Values estimated by a neural network for materials that may not exist (not simulated directly)

We ran ML-r²SCAN with HSE06 band edges on a vacant Ti site in Rb2Ca6Ti4O15 (space group P2/c) (remark: further charges may be stable) and found that its charge-state transition level (0/+) referenced to the VBM is 1.19 eV. We ran ML-r²SCAN with HSE06 band edges on Te on Ge's site in GeSiO4 (space group P3121) (remark: further charges may be stable) and found that its charge-state transition level (0/+) referenced to the VBM is 2.94 eV. We ran ML-r²SCAN with HSE06 band edges on interstitial N in Hf2ON2 (space group P1) (remark: further charges may be stable) and found that its charge-state transition level (0/+) referenced to the VBM is 1.13 eV. We ran ML-r²SCAN with HSE06 band edges on a Ta-for-Al substitution in B1 aluminium nitride (remark: further charges may be stable) and found that its charge-state transition level (0/+) referenced to the VBM is 3.98 eV.